compound & symmetry & case & functional & remark & result \\
\hline
Cu$_5$AlSi & Cm & - & ML-r2SCAN, from the Fermi surface & - & mean plasma frequency 6.84 eV \\
a-Al$_2$O$_3$-Ta$_2$O$_5$ (molar ratio 87:13) & - & - & ML-r2SCAN+rVV10 & a learned potential made the glass & density 4.17 g/cm³ \\
Mg$_9$ZnCd$_3$S$_{13}$ & R3m & - & ML-r2SCAN meta-GGA & - & mean lattice thermal conductivity with one isotope of each element at 300 K by the Boltzmann equation in r2SCAN 10.2 W/(m K) \\
Ca$_4$Hf$_3$ZrTi$_3$O$_{18}$ & P1 & Cr-for-Ti substitution (CrTi) & ML-HSE06 hybrid DFT & further charges may be stable & transition level above valence band (+1/0) 1.46 eV \\